Approximate values from a learned model:

- non-crystalline Se-In-Bi (22 at.% In and 20 at.% Bi, balance Se): ML-r2SCAN+rVV10 (remark: a learned potential made the glass) ΔE_form -0.44 eV atom⁻¹
- non-crystalline Ge35.5Hf2.3O35.5N26.7: ML-r2SCAN+rVV10 (remark: a learned potential made the glass) ΔE_form -1.15 eV atom⁻¹
- Ba3Nb2O8 (0001) deposited on Ba3P14 (10-1): ML-r2SCAN+rVV10 with HSE06 band edges VBM of the film relative to the substrate -1.50 eV
- Hf3GeO8 (space group P2/m), neutral O vacancy, O-rich: ML-r2SCAN meta-GGA formation energy 4.86 eV